A fitted model's guesses for materials that may not exist (not first-principles results)

Compound & Symmetry & Functional & Result \\
\hline
MnLiNaSe₂ & No. 119 & ML-r²SCAN shifted to the HSE06 gap & theoretical maximum power conversion efficiency of a 0.5 μm thick solar cell from direct absorption 1.6 % \\
PbIr5 & P6/mmm & ML-r2SCAN & spectral reflectance R(λ) at 450 nm 65.0 % \\
SnRu₅Hf₄ & No. 123 & ML-r2SCAN & spectral reflectance R(λ) at 633 nm 49.6 % \\
body-centered tetragonal In(101) on top of monoclinic Y₂SiO₅(20-1), coincidence cell 2 & - & ML-r²SCAN+rVV10 & interface dipole 0.95 eV \\